# Surrogate-model predictions for known or invented materials (not simulated directly)

formula & symmetry & case & theory & remark & result \\
\hline
C3H4CdIN3S & P21/c & - & ML-HSE06 & - & estimated electronic band gap 4.64 eV \\
KAu$_3$GeS$_4$ & Pbca & missing K atom, growth conditions most conducive to defect formation & ML-r2SCAN with HSE06 band edges & further charges may be stable & E$_{form}$ (E$_F$ at midgap) 0.31 eV \\
LaVO$_4$ & Pbcn & - & ML-r2SCAN & - & total (electronic + ionic) dielectric constant 17.0 \\
Ca$_3$ZrO$_5$ & I4/mcm & - & ML-HSE06 & - & estimated electronic band gap 4.21 eV \\
non-crystalline W$_{0.56}$Se$_{0.44}$ & - & - & ML-r2SCAN & a learned potential made the glass & ε(0) 16.4 \\
orthorhombic AgInS$_2$ & - & Sb replacing In & ML-HSE06 & further charges may be stable & (+/0) CTL above the VBM 0.88 eV \\
PtCoO$_2$(11−20)/Ga(010) interface & - & - & ML-r2SCAN+rVV10 & this method failed a lab check & separation work 2.30 J/m² \\
non-crystalline Sn$_{0.89}$In$_{0.06}$Zr$_{0.05}$O$_{1.97}$ & - & - & ML-r2SCAN+rVV10 & a learned potential made the glass & formation energy per atom -1.83 eV atom⁻¹ \\
Zn2GaCr3Se8 & R-3m & - & ML-r2SCAN & - & hole effective mass m$_p$* 1.23 m_0 \\
LuTaO4 & P2/c & Zr on Lu's site & ML-DD-RSH-CAM & further charges may be stable & (+/0) CTL above the VBM 5.81 eV \\
In$_{0.125}$Al$_{0.4375}$Ga$_{0.4375}$N–In$_{0.125}$Al$_{0.625}$Ga$_{0.25}$N heterointerface grown on GaN(0001) & - & - & ML-HSE06 + spin-orbit coupling & this method failed a lab check & valence band offset (first layer relative to the second layer) 0.12 eV \\
3C-SiC(001)–Au$_3$Zn interface & - & - & ML-r2SCAN with HSE06 band edges & this method failed a lab check & electron Schottky barrier 0.38 eV \\
Ca$_2$Pb$_2$SCl$_6$ & P-3m1 & - & ML-r2SCAN+rVV10 & - & bulk modulus K 20.7 GPa \\
AlN(0001)–CaPb$_3$ interface & - & - & ML-r2SCAN & - & γ$_{int}$ 1.34 J/m² \\
non-crystalline In$_{0.09}$Ag$_{0.08}$As$_{0.03}$Se$_{0.8}$ & - & - & ML-r2SCAN+rVV10 & a learned potential made the glass & E 20.5 GPa \\
InAlP$_2$(110)–Zr$_3$Ir interface & - & - & ML-r2SCAN & - & γ$_{int}$ -0.49 J/m² \\
bilayer MnBr$_2$ & - & - & ML-r2SCAN+rVV10 & this method failed a lab check & work of adhesion (W$_{ad}$) 0.195 J/m² \\
C2/c Y2SiO5(10-1) on R-3m KBiS2(10-14) & - & - & ML-r2SCAN+rVV10 with HSE06 band edges & - & valence band offset (film relative to the substrate) -2.18 eV \\
a-P$_{0.8}$Be$_{0.2}$O$_{2.2}$ on a WS$_2$ monolayer substrate & - & - & ML-r2SCAN with hybrid band edges & a learned potential made the glass; this method failed a lab check & conduction-edge offset (insulator relative to the semiconductor) 2.56 eV \\
Mg$_2$Pd$_4$InGa(10-12) slab & P-3m1 & - & ML-r2SCAN & - & E$_{vac}$ − E$_F$ 4.17 eV \\
NaAg3Sc4S8 & C2 & - & ML-r2SCAN+rVV10 & - & shear modulus μ 29.1 GPa \\
amorphous B68Cu32 oxynitride with 50% N & - & - & ML-r2SCAN with HSE06's shift & a learned potential made the glass; this method failed a lab check & estimated Tauc band gap 3.83 eV \\
YMo$_2$N$_3$ & P-31m & - & ML-r2SCAN & - & estimated electronic band gap 0.00 eV \\
crystalline Zr$_3$Ir electrode on a-Al$_2$O$_3$ & - & - & ML-r2SCAN & a learned potential made the glass; this method failed a lab check & effective metal work function 3.67 eV \\
Cs3PuCd3PCl10 & Cmcm & - & ML-r2SCAN+D4 & - & E$_f$ -1.79 eV atom⁻¹ \\
non-crystalline B$_{0.42}$Sn$_{0.24}$Ga$_{0.18}$In$_{0.16}$O$_{1.62}$ & - & - & ML-r2SCAN+rVV10 & a learned potential made the glass & formation energy per atom -2.09 eV atom⁻¹ \\
SrAl$_{16}$Ga$_3$Pt$_7$ & P-6m2 & - & ML-r2SCAN & - & E$_f$ -0.79 eV atom⁻¹ \\
Rb3Sr4Bi2 & C2/m & (001) surface & ML-PBEsol & - & surface energy per unit area 0.19 J/m² \\
LiGaTiGeO$_6$ & Cm & - & ML-r2SCAN & - & total (electronic + ionic) dielectric constant 20.6 \\
Tl$_2$CoI$_4$ & I-42m & - & ML-r2SCAN+U+rVV10 & - & E$_f$ -0.50 eV atom⁻¹ \\
K2TaNbO4 & Pmma & (201) surface, from the bulk band edges & ML-HSE06 & - & VBM depth below vacuum 2.71 eV \\
Sr$_3$Y$_2$Si$_3$O$_{12}$ & Ia-3d & Se replacing O & ML-DD-RSH-CAM & further charges may be stable & (0/-) CTL above the VBM 7.13 eV \\